In place of calculations or measurements, all entries below give a machine-learned model's estimate of what the named method would yield. Some random noise has been added.

The Eb (neutral defects, positive means attraction) obtained with surrogate hybrid DFT (HSE06) for B on Ga's site next to interstitial Ni in zinc-blende GaSb (F-43m) is 0.8 eV.
According to surrogate hybrid DFT (HSE06), the binding energy E$_b$ (energy released on pairing) for neutral defects for the $\mathrm{W_{Cu}}$-$\mathrm{Zr_{Cu}}$ complex in Cu$_2$O (Pn-3m, #224) equals 2.6 eV.
The short answer is that the surrogate hybrid DFT (HSE06) defect binding energy (pair and separate parts all uncharged, positive means bound) for the first-neighbour pair formed by Bi substituting for Se and a vacant Mo site in monolayer MoSe$_{2}$ is 2.1 eV.
Surrogate hybrid DFT (HSE06) puts the binding energy (positive if they attract) (between neutral defects) for a Mn interstitial defect complexed with a C interstitial defect (Mnᵢ–Cᵢ) in wurtzite gallium nitride (P6₃mc) at 3.8 eV.
According to surrogate hybrid DFT (HSE06), the Eb (positive = bound) for neutral defects for chlorine at the oxygen position neighboring a tungsten interstitial defect (Cl_O–Wᵢ) in A-lanthana equals 0.5 eV.
The surrogate hybrid DFT (HSE06) value of the binding energy (positive if they attract) (between neutral defects) for a complex of substitutional Cl on the O site and an interstitial Zn atom in bixbyite indium(III) oxide is -0.9 eV.
The short answer is that the surrogate hybrid DFT (HSE06) association energy for neutral defects (energy cost of separating the pair) for the (Au(Ga) + V(Zn)) complex in IGZO (InGaZnO4) (P2/m, atomically ordered alloy) is 0.5 eV.
The value we adopt for the surrogate hybrid DFT (HSE06) binding energy (positive if they attract) (between neutral defects) of the complex formed by substitutional antimony on the arsenic site and substitutional gallium on the aluminum site in aluminium arsenide is 0.16 eV.
For Cd on B's site next to interstitial Ta in BN (F-43m), the surrogate hybrid DFT (HSE06) binding energy for neutral pair from neutral constituents (energy released on pairing) is 4.5 eV.
In the surrogate hybrid DFT (HSE06) description of a vacancy–Fe defect pair (V_Sn–Fe_Sn) in α-tin monoxide (P4/nmm), the association energy (positive means attraction) for neutral defects is about 0.5 eV.
Here the binding energy of the complex for neutral defects (positive if bound) for a C interstitial adjacent to O-site Br in B1 MgO is given by surrogate hybrid DFT (HSE06) as 3.7 eV.
[surrogate hybrid DFT (HSE06)] The E_bind (> 0 is attractive) for neutral pair from neutral constituents for a defect pair of interstitial Zn and interstitial S (Zn_i–S_i) in tetragonal zirconium(IV) silicate (I41/amd, tetragonal) is 3.2 eV.
For a system consisting of a P–Ti defect pair (P(S)–Ti(Mo)) in 2H-molybdenum disulphide (P63/mmc, #194), the surrogate hybrid DFT (HSE06) binding energy E_b for neutral pair from neutral constituents (isolated defects minus complex) is 0.37 eV.
Our surrogate hybrid DFT (HSE06) estimate of the complex binding energy (neutral pair from neutral constituents, positive if bound) for Hf-site Re paired with an O-site vacancy in HfZrO4 (Pc, No. 7, alloy with ordered site occupancy) is 2.6 eV.
Density functional theory with surrogate hybrid DFT (HSE06) puts the complex binding energy (neutral defects, > 0 is attractive) for Se on O's site next to interstitial H in wurtzite BeO (P63mc) at -0.4 eV.
Surrogate hybrid DFT (HSE06) binding energy (positive if they attract) (between neutral defects) for the boron–fluorine complex (B_Mo–F_i) in molybdenite (molybdenum disulphide) (P63/mmc): 1.67 eV.
Estimated complex binding energy (positive = bound) for neutral defects for a Pd–Ag defect pair (Pd_i–Ag_Si) in 3C-SiC (F-43m) (surrogate hybrid DFT (HSE06)): 3.2 eV.
The surrogate hybrid DFT (HSE06) number for the E_bind for neutral pair from neutral constituents (positive if bound) of a strontium-site vacancy paired with an interstitial hydrogen atom in tetragonal TiSrO₃ is 3.5 eV.
